| crystal | method | remark | conduction band offset (insulator relative to the semiconductor) [eV] |
|---|---|---|---|
| La0.8Hf0.2O1.37N0.15 in contact with GaN | ML-r²SCAN with hybrid band edges | a learned potential made the glass; this method failed a lab check | 1.49 |
| amorphous AlTaO4 on monolayer MoS2 | ML-r²SCAN with hybrid band edges | a learned potential made the glass; this method failed a lab check | 1.60 |
| HfTiO4 in contact with 1L MoS2 | ML-r²SCAN with hybrid band edges | a learned potential made the glass; this method failed a lab check | 1.13 |
| Hf0.6Pr0.4O1.8 in contact with GaN | ML-r²SCAN with hybrid band edges | a learned potential made the glass; this method failed a lab check; 4f levels left out | 1.78 |